According to ML-r2SCAN meta-GGA, K$_{18}$InSn$_3$F$_{21}$ (R$\bar{3}$) has a bulk elastic modulus of 27.3 GPa.
At the ML-r2SCAN meta-GGA level, ZrPd$_2$Bi (P$\bar{3}$m1) shows a predicted E$_g$ of 0.00 eV.
At the ML-r2SCAN meta-GGA level, LuMn$_4$Zn$_2$Ga$_6$ (P4/mnc) shows a rigidity modulus of 61 GPa.
At the ML-r2SCAN+rVV10 level, a-Ge$_{32}$Sb$_{30}$Se$_{38}$ (remark: a learned potential made the glass) shows a density of 5.23 g/cm^3.
At the ML-r2SCAN with HSE06 band edges level, a Se monovacancy in ordered Sn$_{0.5}$Ge$_{0.5}$Se$_{0.125}$S$_{0.875}$ (P2$_1$) (at the chemical potential limit most favorable to the defect) (remark: further charges may be stable) shows a defect formation energy with E$_F$ halfway between the VBM and CBM of 1.61 eV.
At the ML-r2SCAN+U+rVV10 level, the (100) face of Ga$_5$FeS$_8$ (F$\bar{4}$3m) shows an ionization potential of 5.46 eV.
According to ML-HSE06 on a learned potential's paths, Zn diffusion via vacancies in ZnCu$_2$ (P2$_1$/c) (path: the easiest) has a migration energy of 0.57 eV.
At the ML-r2SCAN+rVV10 level, the (111) face of C$_7$H$_5$Cl$_2$NO (Cc) shows an E$_{surf}$ of 0.16 J/m².
According to ML-r2SCAN meta-GGA, Sc$_3$Ag$_3$P$_2$S (P2$_1$/c) has a bulk elastic modulus of 95 GPa.
At the ML-r2SCAN meta-GGA level, Ba$_5$Ca$_5$P$_4$Pd$_7$ (P2$_1$/c) shows a predicted E$_g$ of 0.00 eV.
According to ML-RPBE, the (112) face of Ca$_3$Mg$_2$CuAg$_3$ (P4mm) has a RPBE-calculated sulfur adsorption energy ΔE_S* of -2.35 eV.
According to ML-r2SCAN meta-GGA, the (100) face of La$_2$YAl$_3$ (Cmmm) has a work function φ of 3.34 eV.
At the ML-r2SCAN meta-GGA level, hexagonal Co3 Na1 S3 (P6₃/m) shows a rigidity modulus of 20.1 GPa.
According to ML-r2SCAN meta-GGA, Nb5PdPt4 (P4/mmm) has a formation energy from the elements of -0.62 eV atom⁻¹.
According to ML-r2SCAN+rVV10 with HSE06 band edges, tetragonal SnO(001) on tetragonal ZnGa$_2$Te$_4$(100) has a valence-band offset (SnO minus ZnGa$_2$Te$_4$) of 1.06 eV.
According to ML-HSE06 hybrid DFT, Ga$_2$TaO$_5$ (Pc) has a clamped-ion dielectric permittivity ε(∞) of 4.46.
At the ML-r2SCAN+rVV10 with HSE06 band edges level, a N substitutional on Se in LiLu$_2$CuSe$_4$ (Pmc2$_1$) (at the chemical potential limit most favorable to the defect) (remark: further charges may be stable) shows a defect formation energy with E$_F$ halfway between the VBM and CBM of 1.80 eV.
At the ML model of the study of adsorption in HSE06+D4 (starting from r2SCAN+rVV10's structures) level, the (11$\bar{2}$1) face of WMo$_2$O$_6$ (P321) shows an energy change on sulfur adsorption using the HSE06 hybrid functional with Grimme's D4 dispersion of -1.36 eV.
At the ML-r2SCAN meta-GGA level, YIrH6 (R-3m) shows a formation energy from the elements of -0.51 eV atom⁻¹.
According to ML-HSE06 hybrid DFT, C$_{15}$H$_8$ClN$_2$O$_3$Re (C2/m) has a predicted E$_g$ of 3.01 eV.
At the ML-r2SCAN meta-GGA level, a-Ge$_{15}$Al$_{12}$S$_{73}$ (remark: a learned potential made the glass) shows a DC dielectric constant of 6.29.
According to ML-r2SCAN meta-GGA, β-Ga$_2$O$_3$(100) contacted by Ti$_3$SiC$_2$ has a γ$_{int}$ of -3.22 J/m².
At the ML model of a dielectric-dependent hybrid + spin-orbit coupling level, the junction between LaGaO$_3$ and Ca$_x$Pb$_{1-x}$SnO$_3$ (x = 0.5) on a (001) NdGaO$_3$ substrate (remark: this method failed a lab check) shows a valence-band offset (LaGaO$_3$ minus Ca$_{0.5}$Pb$_{0.5}$SnO$_3$) of -0.99 eV.
According to ML-r2SCAN meta-GGA, AlN(10$\bar{1}$0) contacted by Ti$_5$Si$_3$ has a γ$_{int}$ of 2.23 J/m².